Surrogate-model predictions

Crystal	Symmetry	System	Method	Remark	Result
monoclinic HfO2	P21/c	As on Hf's site next to Sn on Hf's site	ML-HSE06	shallow levels aren't counted	-1/-3 level relative to the VBM 4.61 eV
zinc-blende SiC	-	extra, interstitial chromium atom beside chlorine substituting for carbon	estimated HSE06	-	defect-pair binding energy for Cl_C(+3) + Cr_i(+1) → Cl_C–Cr_i(+4) -1.4 eV
β-Ga2O3	-	nearest-neighbor pair of Na on the Ga site and Be in place of one Ga atom	ML-HSE06	-	binding energy for E_F pinned at the host's own trapped hole's level 0.93 eV
crystalline InGaZnO4, with Ga and Zn ordered in rows	-	Li on Zn's site next to Nb on In's site	surrogate HSE06	-	binding energy evaluated at the valence band's top -0.04 eV